{"compound": "stack of two MnTiSe3 monolayers", "method": "ML-r²SCAN+rVV10", "remark": "this method failed a lab check", "work of separation [J/m²]": 0.336}
{"compound": "bilayer SiGa", "method": "ML-r²SCAN+rVV10", "remark": "this method failed a lab check", "work of separation [J/m²]": 0.360}
{"compound": "bilayer AuTeBr", "method": "ML-r²SCAN+rVV10", "remark": "this method failed a lab check", "work of separation [J/m²]": 0.265}
{"compound": "stack of two CoSb2O3I2 monolayers", "method": "ML-r²SCAN+rVV10", "remark": "this method failed a lab check", "work of separation [J/m²]": 0.248}